formula  symmetry  case  method  specific surface energy [J m-2]
monoclinic Sr3GeO  No. 14  (110) facet  ML-r2SCAN+rVV10  0.78
Cs2Sc4O7  P21/c  (100) surface  ML-DFT (r2SCAN)  0.25
tetragonal Sr2HfTiO6 (strontium hafnium titanium oxide)  No. 99  (100) facet  ML-r2SCAN+rVV10  1.45
trigonal SrCa2F6 (strontium calcium fluoride)  No. 162  (10-11) facet  ML-DFT (r2SCAN)  0.51